Output of a DFT surrogate for possibly hypothetical materials (not first-principles results):

ScPt₃/β-Ga₂O₃(100) by ML-r²SCAN -> interface energy -0.07 J/m²